compound & symmetry & theory & ΔE$_f$ [eV per atom] \\
\hline
PtGe23N32 & R-3m & ML-DFT-r2SCAN & -0.06 \\
orthorhombic vanadium dioxyfluoride & Imma & ML-DFT-r2SCAN & -2.63 \\
orthorhombic Cl$_2$CsO$_2$P & Pnma & ML-DFT-r2SCAN & -2.00 \\
K4Ba6Si3SO14F4 & P21/m & ML-DFT-r2SCAN & -3.04 \\